Estimates, from a fitted model

% Nd0.85Fe3NiSb12: ML-estimated lattice part of the thermal conductivity = 0.9 W/(m K)